compound; symmetry; method; result
orthorhombic SrYGa3O7; Cmm2, #35; ML-r2SCAN, quasi-harmonic to first order; mean linear thermal expansion at 300 K by r2SCAN 7.7 10⁻⁶/K
rhombohedral GaScRu; R3, #146; ML-r2SCAN, quasi-harmonic to first order; mean linear thermal expansion at 300 K by r2SCAN 8.8 10⁻⁶/K
orthorhombic Rb2KPdO2; Pnnm, #58; ML-DFT (r2SCAN); mean linear thermal expansion at 300 K 24.2 ppm/K
LaFeO3; P4mm; ML-DFT (r2SCAN); mean linear thermal expansion at 300 K 9.7 ppm/K
tetragonal ScNb5Cu3; P4/nmm, #129; ML-DFT (r2SCAN); mean linear thermal expansion at 300 K 9.1 ppm/K
tetragonal BaLaCdO2(BO3); P4bm, #100; ML-r2SCAN, quasi-harmonic to first order; mean linear thermal expansion at 300 K by r2SCAN 11.1 10⁻⁶/K
RaOF; C2/m; ML-DFT (r2SCAN); mean linear thermal expansion at 300 K 18.3 ppm/K
tetragonal SrLa3Au6OF27; P4/nmm, #129; ML-r2SCAN, quasi-harmonic to first order; mean linear thermal expansion at 300 K by r2SCAN 16.3 10⁻⁶/K
monoclinic Pr2W2C3; P21/c, #14; ML-r2SCAN, quasi-harmonic to first order; mean linear thermal expansion at 300 K by r2SCAN 5.4 10⁻⁶/K
tetragonal IrPd; P4/nmm, #129; ML-DFT (r2SCAN); mean linear thermal expansion at 300 K 8.9 ppm/K
BaO; F-43m; ML-r2SCAN, quasi-harmonic to first order; mean linear thermal expansion at 300 K by r2SCAN 4.1 10⁻⁶/K
V2Pd21B6; Fm-3m; ML-DFT (r2SCAN); mean linear thermal expansion at 300 K 11.1 ppm/K
Cd6Ni3TeP2Rh6; P63/mmc; ML-r2SCAN, quasi-harmonic to first order; mean linear thermal expansion at 300 K by r2SCAN 12.9 10⁻⁶/K
orthorhombic Mg3P2O8; Cmce, #64; ML-DFT (r2SCAN); mean linear thermal expansion at 300 K 8.3 ppm/K
hexagonal Ta4AlC3; P63/mmc, #194; ML-DFT (r2SCAN); mean linear thermal expansion at 300 K 5.9 ppm/K
cubic Si3Os; Pm-3n, #223; ML-r2SCAN, quasi-harmonic to first order; mean linear thermal expansion at 300 K by r2SCAN 6.0 10⁻⁶/K
Mn3Zn; Pm-3m; ML-r2SCAN, quasi-harmonic to first order; mean linear thermal expansion at 300 K by r2SCAN 16.4 10⁻⁶/K
VTcO4; I41md; ML-r2SCAN, quasi-harmonic to first order; mean linear thermal expansion at 300 K by r2SCAN 4.8 10⁻⁶/K
rhombohedral GeAs3S6; R3, #146; ML-r2SCAN, quasi-harmonic to first order; mean linear thermal expansion at 300 K by r2SCAN 17.2 10⁻⁶/K
monoclinic Ba4Nb2O9; Pc, #7; ML-DFT (r2SCAN); mean linear thermal expansion at 300 K 11.4 ppm/K
cubic Pd2Ag6Zn3Si2; I-43m, #217; ML-r2SCAN, quasi-harmonic to first order; mean linear thermal expansion at 300 K by r2SCAN 19.2 10⁻⁶/K
tetragonal BaCa2LaPt; P4/mmm, #123; ML-DFT (r2SCAN); mean linear thermal expansion at 300 K 13.4 ppm/K
tetragonal Ca3YAs4; P4/mmm, #123; ML-r2SCAN, quasi-harmonic to first order; mean linear thermal expansion at 300 K by r2SCAN 15.2 10⁻⁶/K
stannite Ag2CdSnS4; -; ML-DFT (r2SCAN); mean linear thermal expansion at 300 K 4.6 ppm/K